Estimated by a model fitted to DFT

{"compound": "baddeleyite-type HfO2", "system": "C-on-O substitution adjacent to an interstitial Fe atom", "method": "ML-estimated HSE06", "pair binding energy for a Fermi level at the host's own trapped hole's level [eV]": -4.3}
{"compound": "quartz (SiO2)", "space_group": "P3221", "system": "Fe on Si's site next to Fe on Si's site", "method": "surrogate HSE06", "reaction energy gain for Fe_Si(0) + Fe_Si(0) → Fe_Si–Fe_Si(0) [eV]": 0.74}
{"compound": "theta-Al2O3", "system": "N on O's site next to interstitial Ni", "method": "ML-estimated HSE06", "remark": "shallow levels aren't counted", "energy of the +2/+1 transition above the valence band top [eV]": 1.46}
{"compound": "In0.5Ga0.5As, with In and Ga in alternate (001) planes (the real alloy is mostly random)", "system": "O replacing an As atom paired with a Ga vacancy", "method": "ML-predicted HSE06", "binding energy for E_F pinned at the conduction band's bottom [eV]": 1.72}
{"compound": "cubic diamond (C)", "system": "complex of Be in place of one C atom and an extra, interstitial N atom", "method": "surrogate HSE06", "binding energy for Be_C(-2) + N_i(0) → Be_C–N_i(-2) [eV]": 0.78}
{"compound": "SiC", "system": "Zr_Si–V_Si pair [0], 3C", "method": "surrogate r2SCAN", "migration barrier [eV]": 5.16}
{"compound": "zinc-blende SiGe", "space_group": "F-43m", "system": "La occupying one Si site in the first coordination shell of one S atom in place of a host Ge atom, an ordered alloy", "method": "ML-predicted HSE06", "defect-pair binding energy for La_Si(-1) + S_Ge(+1) → La_Si–S_Ge(0) [eV]": 1.56}
{"compound": "Si", "system": "Sc_Si bound to a nearest-neighbour Si vacancy, q = +1, diamond-cubic", "method": "ML-estimated HSE06", "migration barrier [eV]": 2.13}
{"compound": "zinc-blende GaP", "system": "interstitial vanadium diffusion, neutral charge state", "method": "surrogate DFT-r2SCAN", "migration barrier [eV]": 1.06}
{"compound": "HfSiO4", "space_group": "I41/amd", "system": "+3 state of interstitially diffusing Co, zircon-type", "method": "ML-estimated r2SCAN", "diffusion barrier [eV]": 1.04}
{"compound": "beta-Si3N4", "space_group": "P63/m", "system": "N interstitial beside O in place of one N atom", "method": "estimated HSE06", "binding energy (positive if they attract) (O_N(-1) + N_i(-1) → O_N–N_i(-2)) [eV]": 3.99}
{"compound": "β-Ga2O3", "system": "first-neighbour pair formed by the Hf-on-Ga substitution and Ta at a site normally held by Ga", "method": "ML-predicted HSE06", "remark": "shallow levels aren't counted", "E(+2/+1) − E_VBM [eV]": 3.41}